Source of all values: a machine-learned model estimating the named method's output, not calculations or measurements. Some random noise has been added.

Method: surrogate HSE06; property: binding energy (cost of moving the two defects far apart, all species neutral); structure: the Ti-on-C substitution and an extra Al atom between lattice sites in adjacent positions in the diamond lattice; value: 3.54 eV.
The surrogate HSE06 neutral binding energy (referenced to the two isolated neutral defects, positive if pairing is favoured) for the nearest-neighbour configuration of a single Ag atom replacing Ca and an interstitial Zn atom in fluorite CaF2 is 7.3 eV.
We report the surrogate HSE06 neutral-pair binding energy (positive when the pair is more stable than its separate neutral parts) for the 1NN complex of one B atom in place of a host Zr atom with one vanadium atom in an interstitial position in ZrSiO4 as about 7.7 eV.
Surrogate HSE06 puts the binding energy (cost of moving the two defects far apart, all species neutral) for the 1NN complex of one Br atom in place of a host As atom with interstitial Ta in InGaAs2 (P-4m2) at about 0.4 eV.
Q: What is the surrogate HSE06 defect-pair binding energy for Nb occupying one Zn site next to one N atom in place of a host Se atom in zinc-blende ZnSe (remark: all defects neutral)? A: 4.1 eV.
For the first-neighbour pair formed by As on the O sublattice and one Cr atom in an interstitial position in SiO2, the surrogate HSE06 neutral complex binding energy is 4.70 eV.
For a system consisting of the F interstitial and Co substituting for Cu on neighbouring sites in Cu2O (Pn-3m), the surrogate HSE06 binding energy (separated minus paired, all defects neutral) is 2.2 eV.
The table lists the surrogate HSE06 defect-pair binding energy for the nearest-neighbour configuration of the Pd interstitial and one Sb atom in place of a host O atom in hafnon, HfSiO4 (remark: all defects neutral) as about 5.1 eV.
For a vacancy on the Mo sublattice and a single Mn adatom side by side in monolayer MoS2 (remark: all defects neutral), the surrogate HSE06 defect-defect binding energy is about 6.5 eV.
Question: For a single Cr atom replacing W in the first coordination shell of the Te_Se substitutional defect in monolayer WSe2 (remark: all defects neutral), what is the defect-defect binding energy in surrogate HSE06? Answer: about 0.76 eV.
Estimated pairing energy (isolated neutral defects minus neutral pair, positive if bound) for a complex of Bi substituting for O and interstitial O at nearest-neighbour separation in cuprite Cu2O (surrogate HSE06): 0.72 eV.
We consider Na occupying one W site next to a single Ti atom replacing W in monolayer WSe2, for which the surrogate HSE06 defect-pair binding energy (all species neutral, positive for attraction) is about 0.8 eV.
If you need the pair binding energy (neutral charge states, negative if unbound) for Br on the O sublattice paired with one Hf atom in place of a host Ti atom at nearest-neighbour distance in rutile TiO2, surrogate HSE06 gives 0.5 eV.
Surrogate HSE06 neutral-pair binding energy (positive when the pair is more stable than its separate neutral parts) for an extra Mn atom between lattice sites in the first coordination shell of a single C atom replacing O in rutile GeO2: about 4.5 eV.
The entry for Li at an interstitial site next to the F interstitial in SnO records the surrogate HSE06 binding energy (cost of moving the two defects far apart, all species neutral) as 1.21 eV.
Going by surrogate HSE06, the binding energy for the Ga_Cu substitutional defect and C at an interstitial site in adjacent positions in the Cu2O lattice (remark: all defects neutral) should be 1.5 eV.
Evaluating the pair binding strength (energy by which the neutral pair lies below its separate neutral constituents) for a pair of adjacent defects in La2O3 (P-3m1) comprising Pd at an interstitial site and one Y atom in place of a host La atom with surrogate HSE06 gives 0.7 eV.
